# Predictions of a model fitted to DFT (not simulated directly)

Q: What does ML-r2SCAN give for a PdPt gate electrode on amorphous HfSiO4 (remark: a learned potential made the glass; this method failed a lab check)?
A: The EWF is 5.26 eV.

Q: What does ML-r2SCAN give for tetragonal LaMn2In3Au12 [P4/nmm]?
A: The ΔEf is -0.32 eV atom⁻¹.

Task: estimate the ML-r2SCAN+rVV10 result for Ga3AlSb4 [P-43m].
Answer: mean linear CTE at room temperature 5.9 ppm/°C

Q: What does ML-r2SCAN give for a neutral O-site vacancy in monoclinic Cs2NaPrO4 [Pm] (O-rich conditions)?
A: The E_form is 1.05 eV.

Q: What does ML-r2SCAN give for the (10-10) hexagonal MnNb3Se6 surface [P6322]?
A: The work function φ is 4.56 eV.

Task: estimate the ML-r2SCAN result for a-Ga0.69Al0.27Ti0.04O1.37N0.1 (remark: a learned potential made the glass).
Answer: predicted bandgap energy with band tails included 2.97 eV

Task: estimate the ML-r2SCAN+rVV10 result for the (10-1) monoclinic CrSe3 surface [P21/c] (from the bulk band edges).
Answer: IP 5.24 eV

Task: estimate the ML-r2SCAN result for orthorhombic Lu5Au4Si6 [Immm].
Answer: ΔEf -0.78 eV atom⁻¹

Q: What does ML-r2SCAN+rVV10 give for rhombohedral CdGaAsS [R3m]?
A: The G-modulus is 30.7 GPa.

Task: estimate the ML-r2SCAN result for Ca8Mg2Rh [C2/m].
Answer: ΔEf -0.09 eV atom⁻¹

Task: estimate the ML-r2SCAN+rVV10 result for rhombohedral CoBiO2Te [R3].
Answer: G-modulus 26.6 GPa

Task: estimate the ML model of the study of a defect (r2SCAN, against HSE06's band edges, with one trapped carrier's self-interaction removed) result for N incorporated on the O sublattice in rhombohedral AgIn(CO3)2 [R-3] (remark: further charges may be stable).
Answer: defect formation enthalpy at mid-gap EF under the growth conditions most favourable to the defect 3.19 eV